ML-r²SCAN gives the (210) surface plane of orthorhombic Ag1 O3 Ta1 (space group Pmc2$_1$, no. 26) an ionization potential of 6.33 eV.
ML-HSE06+SOC predicts that GaAs0.1875Sb0.8125/In0.75Al0.25As on InP(001) (remark: this method failed a lab check) has a hole barrier from the first layer into the second of 0.76 eV.
ML-r2SCAN+rVV10 gives tetragonal Ni2 Sc2 Sn1 (space group P4/mbm, no. 127) a shear modulus of 48.2 GPa.
ML-r²SCAN gives trigonal Au6 Ba2 Ge1 (space group P$\bar{3}$m1, no. 164) a plasma frequency of 4.27 eV.